Estimates, from a fitted model

Columns: ML-estimated shear modulus μ [GPa]; ML-estimated volume per atom V₀ [Å³]; ML-estimated highest Γ-point phonon frequency [cm⁻¹]; ML-estimated θ_D [K]; ML-estimated fusion temperature [K]
ITiV is 27.5 21.6 310 242 1535
LiRh2Br7 is 9.9 25.4 328 152 678
Eu0.95Ca0.05Ga4 is 30.5 21.0 231 256 953
ZnSiOs3O9 is 81 10.51 857 443 1562
Ni3GeC2 is 77 10.15 738 449 1221
K21Nb3InAs13 is 9.6 32.6 297 184 1063
Ti3Si0.26Ge0.74C2 is 133 12.20 679 730 2466
NbP2 [P6_222, No. 180] is 118 15.48 454 599 1924
BaNdRu3 is 26.6 22.4 283 175 1390
Cr3Cu2 is 69 12.47 300 437 1374
SbKGeO4 is 20.0 16.89 839 281 1064
Zn2Si0.79Sn0.2Sb0.0099O0.0001 is 41.6 17.73 295 344 926
MnAl0.96B0.04Cu2 is 52 13.10 297 352 1299
Mg1.8Ca0.2Si0.79Sn0.2Sb0.01 is 42.7 22.5 301 481 1261
Fe2Ga is 62 12.48 278 394 1352
Cs6VO5Br is 8.7 29.1 724 147 1000
TiVW is 66 15.65 323 344 2138
Cu3.04Al0.704Ge0.176Zr0.08 [Pm-3m] is 58 12.54 321 371 1244
InLuCo is 44.1 19.46 231 249 1372
Ho2CaAl2O7 is 110 10.85 763 602 2063
Tm0.15Cs0.85 is 1.14 94.5 144 48.4 368
Ti0.9Ga0.1 is 51 17.16 285 406 1649
AlN0.8P0.2 is 103 12.01 731 807 2422
Cs4Ca3F10 is 21.9 19.86 364 287 1231
Ho2SrGa2O7 [I4/mmm, No. 139] is 85 12.13 731 493 1935
Mg0.016Mn0.18Zn0.74Fe0.064B1.99O4 is 91 8.77 1236 754 1439
Pr5SrGd2In3O16 is 65 14.55 629 398 2143
Ta0.99Hf0.01C0.98 is 220 11.00 594 591 4117
Sr2CaMoN4 is 38.6 17.28 921 362 1733
MoC is 238 10.25 591 756 2913
Y0.784Gd0.196Bi0.02P0.03V0.97O4 is 48.6 13.52 909 441 1940
Co2GeS4 is 42.6 16.78 418 366 1258